Estimates, from a fitted model

Columns: ML-estimated compression modulus [GPa]; ML-estimated energy of formation [eV/atom]; ML-estimated room-temperature thermal conductivity [W/(m K)]
CsDy$_7$S$_{11}$ | 65 -2.31 1.28
SrSc$_2$N$_2$O$_9$ | 66 -2.04 2.03
Eu4OF6 | 73 -3.93 1.92
Na$_{0.54}$Ca$_{0.46}$Mg$_{0.5}$Ti$_{0.5}$Si$_2$O$_6$ | 109 -3.13 3.14
TbSmO$_3$ | 150 -3.82 2.00
K$_3$Dy$_2$BiS$_6$ | 43.2 -1.66 1.09
Au$_{0.02}$C$_{37.98}$H$_{22}$ | 11.8 0.08 6.6
Ca$_7$Co$_4$Ge$_{13}$ | 68 -0.49 8.2
MoSn2 | 117 -0.05 6.6
CsO$_3$ | 15.9 -0.68 0.85
Au2 Ge2 Tm1 | 107 -0.48 19.5
Al0.8Co6.1304Pt0.1896W0.88 | 219 -0.12 18.5
CBr | 12.1 0.10 2.70
MgZnSm$_{0.1}$Fe$_{3.9}$O$_8$ | 173 -1.98 6.2
Ba$_3$MoO$_5$Br$_2$ | 38.5 -2.73 1.31
YO$_4$ | 96 -2.00 3.66